A fitted model's guesses for possibly hypothetical materials (not calculations):

[ML-DFT-r2SCAN] non-crystalline (TiO2)0.456(La2O3)0.181(Nb2O5)0.161(GeO2)0.201 (remark: a learned potential made the glass): ε(0) = 21.8
[ML-DFT-r2SCAN] Mn3Sn2Bi2Pd4 in P213, No. 198: estimated energy gap = 0.00 eV
[ML-DFT-HSE06] SrSn(SeO3)2 in P-1: ε_inf = 3.39
[ML-DFT-r2SCAN] Zr4Fe3Ru in P4/mmm, No. 123: Drude plasma energy ħΩ_p = 3.49 eV